Estimates, from a fitted model

For each compound: ML-estimated high-frequency dielectric constant; ML-estimated band-gap energy [electron volts]; ML-estimated total thermal conductivity [W/(m K)]
Eu2TiSe4 (europium titanium selenide) 9, 0.86, 0.83
CeP3B2 12, 0.80, 9.4
Tl3Ga2Cl3O15 3.1, 4.59, 1.34
Ge2SSb2Te4 32, 0.65, 0.497
Gd2WO6 (gadolinium tungsten oxide) 4.4, 4.05, 2.66
HgCo2O4 (mercury cobalt oxide) 6.5, 1.57, 5.9
Ta2Zr2O9 (tantalum zirconium oxide) 4.9, 4.55, 4.15
K0.51SeSn0.49 7.3, 1.39, 1.66
Ga2Ni0.4Cu0.6S4 (gallium nickel copper sulfide) 6.7, 1.46, 2.57
Ca2H8O8Pt 3.3, 3.22, 1.76
Dy2BaPdO6 (dysprosium barium palladium oxide) 5.0, 2.01, 1.98
Cs3AgBr4 2.9, 4.32, 0.379
K3In2F9 (potassium indium fluoride) 2.0, 7.09, 2.46
As2FeTe 19, 0.38, 4.85
PbZr0.2Hf0.8S3 (lead zirconium hafnium sulfide) 8, 1.47, 0.86
TmNbO4 (thulium niobium oxide) 4.6, 4.89, 2.90